Machine-learning estimates, not calculations

CuAu-I ordered InGaAs2 [P-4m2], Fe occupying one Ga site in the first coordination shell of Ta at a site normally held by Ga, an ordered alloy; ML-predicted HSE06; binding energy (attraction positive) for Fe_Ga(-1) + Ta_Ga(+1) → Fe_Ga–Ta_Ga(0) 0.43 eV
α-quartz SiO2 [P3221], nearest-neighbor pair of interstitial O and an extra, interstitial Cu atom; estimated HSE06; binding energy (positive if they attract) (Cu_i(+1) + O_i(0) → Cu_i–O_i(+1)) 1.15 eV
wurtzite AlN, 1NN complex of an interstitial Co atom with the H_i defect; ML-predicted HSE06; neutral binding energy 3.27 eV
diamond (C), Ge on C's site next to interstitial Li; surrogate HSE06; energy lowering upon pairing, Ge_C(0) + Li_i(-1) → Ge_C–Li_i(-1) 1.48 eV
litharge-type SnO, Ga on Sn's site next to Re on Sn's site; estimated HSE06; charge-conserving binding energy for Ga_Sn(0) + Re_Sn(+2) → Ga_Sn–Re_Sn(+2) 0.7 eV
zinc blende Si0.5Ge0.5, N interstitial adjacent to vanadium replacing Si, atomically ordered alloy; ML-estimated HSE; binding energy Eb (Fermi energy at the conduction band edge, > 0 is attractive) 0.23 eV
diamond cubic Si [Fd-3m], interstitial Li next to interstitial vanadium (V, which isn't a vacancy); estimated HSE06; binding energy (positive if they attract) (Li_i(+1) + vanadium_i(0) → Li_i–vanadium_i(+1)) 0.4 eV
fluorite CaF2, C substituting for F with substitutional Al on the Ca site as its nearest neighbour; ML-predicted HSE06; energy gain upon Al_Ca(+1) + C_F(+5) → Al_Ca–C_F(+6) -0.21 eV